Estimated by a model fitted to DFT

Formula; Space group; System; Theory; Result
monoclinic HfO2; P21/c; B on Hf's site next to W on Hf's site; ML-estimated HSE06; energy released by the reaction B_Hf(-1) + W_Hf(0) → B_Hf–W_Hf(-1) 0.24 eV
θ-Al2O3; -; interstitial potassium beside scandium substituting for aluminum; surrogate HSE06; binding energy for E_F pinned at mid-gap 0.14 eV
beta-Ga2O3; C2/m; one Ni atom in place of a host Ga atom and a single Ti atom replacing Ga side by side; ML-estimated HSE06; binding energy (positive if they attract) (Ni_Ga(0) + Ti_Ga(+1) → Ni_Ga–Ti_Ga(+1)) 0.03 eV
zinc-blende CdTe; -; Ga on the Cd sublattice as a nearest neighbour of S substituting for Te; ML-HSE06; stabilization energy of the pair in Ga_Cd(+1) + S_Te(0) → Ga_Cd–S_Te(+1) 0.01 eV
diamond; -; 1NN complex of the Se-on-C substitution with an extra F atom between lattice sites; estimated HSE06; stabilization energy of the pair in Se_C(+2) + F_i(-1) → Se_C–F_i(+1) 2.52 eV
B1 MgO; -; vacancy of Mg next to a vacancy of Mg; ML-HSE06; pair binding energy at total charge 0 1.71 eV
quartz (SiO2); P3221; complex of one Ca atom in place of a host Si atom and the S_O substitutional defect at nearest-neighbour separation; surrogate HSE06; energy gain upon Ca_Si(0) + S_O(0) → Ca_Si–S_O(0) 3.74 eV
silicon; -; nearest-neighbor pair of an extra, interstitial chlorine atom and gallium at a silicon site; estimated HSE06; Fermi-level-dependent binding energy at the valence band's top 0.76 eV
wurtzite GaN; P63mc; La_Ga-Be_i complex; surrogate HSE06; binding energy with pair and constituents neutral 0.44 eV
β-Si3N4; P63/m; nearest-neighbour configuration of C on the Si sublattice and an extra Li atom between lattice sites; ML-estimated HSE06; energy lowering upon pairing, C_Si(-2) + Li_i(-1) → C_Si–Li_i(-3) 2.92 eV
zinc-blende BN; -; Y on the B site next to interstitial Mn; estimated HSE06; energy lowering upon pairing, Y_B(0) + Mn_i(+3) → Y_B–Mn_i(+3) 0.88 eV
zinc-blende GaAs; -; complex of F substituting for As and Ge substituting for Ga; ML-HSE06; binding energy for all-neutral constituents 0.84 eV
zinc-blende InP; F-43m; complex of potassium on the indium site and niobium substituting for indium; ML-estimated HSE06; stabilization energy of the pair in K_In(-1) + Nb_In(+2) → K_In–Nb_In(+1) 0.94 eV
Hf0.5Zr0.5O2 in hafnia's polar orthorhombic form, with Hf and Zr in alternate (001) planes; -; Mg atom occupying a Hf site next to Si at an O site; ML-predicted HSE06; binding energy of the pair in charge state +2 3.03 eV
Ge-I; -; S on Ge's site next to interstitial O; ML-estimated HSE06; binding energy for S_Ge(+2) + O_i(0) → S_Ge–O_i(+2) 0.46 eV
hafnon, HfSiO4; -; Ge on Si's site next to interstitial Cu; ML-estimated HSE06; charge-neutral pair binding energy 0.84 eV
4H-carborundum; P63mc, hexagonal; vanadium at the silicon position adjacent to gold at the silicon position; ML-estimated HSE06 hybrid DFT; binding energy (positive if they attract) (Au_Si(-2) + vanadium_Si(0) → Au_Si–vanadium_Si(-2)) 0.68 eV